Rough figures, taken from calculations and perturbed at random.

Next is MgO2H2(0001) (P-3m1) on a SnS2(0001) (P-3m1) substrate, where approximate r2SCAN+rVV10 puts the work of separation at about 0.18 J/m².
The approximate r2SCAN+rVV10 result for the work of separation of WSe2(0001) (P63/mmc) on an AlInAs2(112) (P-4m2) [zincblende (110)] substrate is about 0.1 J/m².
The approximate r2SCAN+rVV10 value of the work of separation for PrCd(100) (Pm-3m) on an AlInAs2(001) (P-4m2) [zincblende (100)] substrate (remark: this method failed a lab check: work of separation) is 1.81 J/m².
When TiAlN2(001) (P4/mmm) [rock salt (100)] on a SrTa2O6(100) (Pnma) substrate (remark: this method failed a lab check: work of separation) is treated with approximate r2SCAN+rVV10, the work of separation is 1.4 J/m².
For PbF2(111) (fluorite type) with a Ta(110) overlayer (remark: the interface didn't stay intact; this method failed its lab check), we find the approximate r2SCAN+rVV10 work of separation to be 1.8 J/m².
The approximate r2SCAN+rVV10 data give the work of separation for BP(110) (zinc blende type) with a NiAl(110) overlayer (remark: this method failed its lab check) as 2.3 J/m².
The short answer is that the approximate r2SCAN+rVV10 work of separation for ZrO2(001) (tetragonal zirconia structure) with a TiAl(101) overlayer (remark: this method failed a lab check: a work of adhesion's change between two substrates) is about 1.94 J/m².
System: GaP(110) (F-43m) on a GeO2(10-10) (P3121) substrate; functional: approximate r2SCAN+rVV10; work of separation: 1.25 J/m².
Our approximate r2SCAN+rVV10 estimate of the work of separation for Pm-3m YPt3(111) on Fddd TiSi2(010) is 3.7 J/m².
